Rough figures, taken from calculations and perturbed at random

Crystal  Case  Method  Result
baddeleyite (ZrO2)  La-Ti pair (La_{Zr}–Ti_{Zr})  approximate HSE06 hybrid DFT  association energy (positive if bound) for neutral pair from neutral constituents 0.32 eV
wurtzite AlN  Sc-Ti pair (Sc_{Al}–Ti_{Al})  approximate HSE06 hybrid DFT  association energy (positive if bound) for Sc_{Al} (q = 0) + Ti_{Al} (q = +1) ⇌ (Sc_{Al}-Ti_{Al}) (q = +1) 0.16 eV